crystal  space group  functional  remark  highest-frequency Γ mode without LO–TO splitting [cm⁻¹]
Ba4SiSb4  P42/nmc  ML-r2SCAN+rVV10  without LO-TO splitting  296
LaSbS3  P21/c  ML-r2SCAN+rVV10  without LO-TO splitting  360
BaSrZnS3  Pnma  ML-r2SCAN+rVV10  without LO-TO splitting  326
Cd2SnO4  Cccm  ML-PBEsol+U  without LO-TO splitting  646
calcium metasilicate  C2/c  ML-r2SCANh  without LO-TO splitting  1141
Fe4Co2GaBi2  Cmcm  ML-r2SCAN+rVV10  without LO-TO splitting  300
Ba3Ta2S8  R-3m  ML-r2SCAN+rVV10  without LO-TO splitting  482
Cs2Rb2Nb2Mo3O16  Pmna  ML-r²SCAN  without LO-TO splitting  993